an ML model of a learned potential gives a-S75Si18Ge7 a density of 1.81 g/cm³.
ML-r2SCAN gives the (001) facet of SrIrI5 (P21, no. 4) an ionization potential of 6.19 eV.
ML-r²SCAN+rVV10 gives YIr2Bi (I4/mmm, no. 139) a formation energy of -0.32 eV per atom.
ML-r2SCAN gives the (211) facet of Zr5SrSb3 (Fm-3m, no. 225) a work function of 3.29 eV.
ML-r²SCAN+U predicts that the (31-1) surface of Ru5C8 (C2/m) has a surface energy of 1.77 J/m².
ML-r²SCAN+rVV10 predicts that the neutral Te vacancy in NaYTe2 (R-3m, no. 166) (Te-rich chemical potentials) has a formation energy of 4.29 eV.
ML-RPBE predicts that the (11-21) facet of TbZr2GaPt5Rh2 (P-62m, no. 189) has an adsorption energy of H by RPBE of -0.63 eV.
ML-r2SCAN gives Sn2OIF (Cmme, no. 67) a mean electron effective mass of 0.39 electron masses.
ML-r²SCAN+rVV10 gives the (0001) facet of Nd2SF (P63/mmc, no. 194) a surface energy of 0.77 J/m².
ML-HSE06 gives Si16H20FNO2 (P1, no. 1) an estimated band gap of 3.60 eV.
ML-HSE06 with spin-orbit coupling where it matters, over all directions predicts that LaIn11As12 (Cmc21, no. 36) has a mean electron effective mass of 0.058 electron masses.
ML-r²SCAN+rVV10 predicts that C9H8BrFO2 (P-1, no. 2) has a mean electron effective mass of 6.1 electron masses.